ML-r2SCAN gives BaAl2AgAu4 in R-3m an ε″ (interband, 5 eV) of 4.4.
ML-r2SCAN+U predicts that Ga2NiMnO6 in R-3 (at a temperature of 300 K) has a lattice thermal conductivity κl in the c direction of 11 W/(m·K).
ML-r2SCAN gives Pd4Rh4Cu in I4/mmm a μ_0M_s of 0.46 T.
ML-r2SCAN gives Ca4Ir3O10 in I4/mmm a maximum local magnetic moment of 0.4 μ_B.